1. TiTe2(0001) on top of SrIn2O4(001): ML-r2SCAN+rVV10 with HSE06 band edges (remark: this method failed a lab check) Schottky barrier height for electrons 1.40 eV
2. InTe(111) on top of FeP2(010): ML-r2SCAN+rVV10 with HSE06 band edges (remark: this method failed a lab check) Schottky barrier height for electrons 0.37 eV
3. Fm-3m Co2MnAl(100) on Pnma LaLuO3(001), fit 4: ML-r2SCAN+rVV10 with HSE06 band edges (remark: this method failed a lab check) Schottky barrier height for electrons 2.99 eV
4. bcc W(110) on top of Ta3N5(001), coincidence cell 2: ML-r2SCAN+rVV10 with HSE06 band edges (remark: this method failed a lab check) Schottky barrier height for electrons 0.12 eV
5. Pm-3m CoGa(110) on Pnma Mg2SiO4(100): ML-r2SCAN+rVV10 with HSE06 band edges (remark: this method failed a lab check) Schottky barrier height for electrons 3.70 eV
6. Pbcn Mo2C(010) on P42/mnm SnSe2(100): ML-r2SCAN+rVV10 with HSE06 band edges (remark: this method failed a lab check) Schottky barrier height for electrons -0.19 eV
7. Pt(110) on top of AgCuS(010): ML-r2SCAN+rVV10 with HSE06 band edges (remark: this method failed a lab check) Schottky barrier height for electrons 0.73 eV
8. Cu3Al(001) on top of Ca2Ta2O7(110): ML-r2SCAN+rVV10 with HSE06 band edges (remark: this method failed a lab check) Schottky barrier height for electrons 1.22 eV